# Approximate values from a learned model

ML-DFT-r2SCAN run on InIrHfY (#99) finished: unscreened Drude plasma energy = 3.93 eV
ML-DFT-r2SCAN run on Mg6RhNb2 (#12) finished: unscreened Drude plasma energy = 3.07 eV
ML-DFT-r2SCAN run on Cu8Ga2V (C2/m) finished: unscreened Drude plasma energy = 3.85 eV
ML-r2SCAN+U run on SnYbPbSrO6 (#216) finished: unscreened Drude plasma energy = 1.49 eV
ML-DFT-r2SCAN run on Ga9In10Zn3Sc9Si10 (#65) finished: unscreened Drude plasma energy = 4.15 eV
ML-DFT-r2SCAN run on Pr2SbO2 (#139) finished: unscreened Drude plasma energy = 4.32 eV
ML-DFT-r2SCAN run on CoZn3Mn2Sc2Si2 (#216) finished: unscreened Drude plasma energy = 2.46 eV
ML-DFT-r2SCAN run on IrScY3La3S2 (#166) finished: unscreened Drude plasma energy = 2.29 eV
ML-DFT-r2SCAN run on AuBa2Si (#11) finished: unscreened Drude plasma energy = 2.38 eV
ML-r2SCAN+rVV10 run on Al5Sc2La3Sb10 (#65) finished: unscreened Drude plasma energy = 2.13 eV
ML-DFT-r2SCAN run on Rh6MgLa5 (#71) finished: unscreened Drude plasma energy = 3.20 eV
ML-DFT-r2SCAN run on NiScGe (#65) finished: unscreened Drude plasma energy = 3.77 eV
ML-DFT-r2SCAN run on Co5V4Mg (#123) finished: unscreened Drude plasma energy = 2.80 eV
ML-DFT-r2SCAN run on MoNi4Rh (F-43m) finished: unscreened Drude plasma energy = 3.20 eV
ML-DFT-r2SCAN run on PdNi3Y2Ge4 (#115) finished: unscreened Drude plasma energy = 4.88 eV
ML-DFT-r2SCAN run on Fe3PdZn4 (R-3m) finished: unscreened Drude plasma energy = 5.57 eV
ML-DFT-r2SCAN run on Sb2MnNi3 (#194) finished: unscreened Drude plasma energy = 3.58 eV
ML-DFT-r2SCAN run on Sc3Fe4Ge2Al2 (Immm) finished: unscreened Drude plasma energy = 2.30 eV
ML-DFT-r2SCAN run on PdNiMg2Si2 (#72) finished: unscreened Drude plasma energy = 4.94 eV
ML-r2SCAN+rVV10 run on BaSr2Cd3Ge6Rh6 (#160) finished: unscreened Drude plasma energy = 2.97 eV
ML-DFT-r2SCAN run on Y4Pd3RhBa2 (#115) finished: unscreened Drude plasma energy = 2.94 eV
ML-DFT-r2SCAN run on Sr2Cl3PdGe4 (P-4m2) finished: unscreened Drude plasma energy = 3.32 eV
ML-DFT-r2SCAN run on Mg2RhAu3 (P-62m) finished: unscreened Drude plasma energy = 5.19 eV
ML-DFT-r2SCAN run on Sc4Fe5Zr2 (#69) finished: unscreened Drude plasma energy = 2.59 eV
ML-DFT-r2SCAN run on Zn3PtCa4 (#25) finished: unscreened Drude plasma energy = 4.12 eV
ML-r2SCAN+rVV10 run on SnAg4Ti2Ba4As7 (#115) finished: unscreened Drude plasma energy = 2.09 eV
ML-DFT-r2SCAN run on RhRu2LaSb4 (#166) finished: unscreened Drude plasma energy = 3.11 eV
ML-DFT-r2SCAN run on Sr2Zn3Ga4Ge (P-4m2) finished: unscreened Drude plasma energy = 4.81 eV
ML-DFT-r2SCAN run on Y8In2Sr (#12) finished: unscreened Drude plasma energy = 1.55 eV
ML-DFT-r2SCAN run on Zn4Au3PdBa2 (#115) finished: unscreened Drude plasma energy = 4.43 eV
ML-DFT-r2SCAN run on ZnPtRuTi (#216) finished: unscreened Drude plasma energy = 2.03 eV
ML-DFT-r2SCAN run on Sc5Sr6Au (#216) finished: unscreened Drude plasma energy = 1.47 eV